Surrogate-model predictions for materials that may not exist.

Calculations on Al5 Co5 Sc2 (space group Pmmm) with ML-DFT-r2SCAN yield a bare plasma frequency ωpl of 2.7 eV. Calculations on Sr3Mg10Au11 (space group R-3m) with ML-DFT-r2SCAN yield a bare plasma frequency ωpl of 4.3 eV. With ML-DFT-r2SCAN, we obtain for Pb2RuNbO6 (space group Fm-3m) a bare plasma frequency ωpl of 2.4 eV. Calculations on Nb3WS8 (space group R3m) with ML-r2SCAN+rVV10 yield a bare plasma frequency ωpl of 1.6 eV.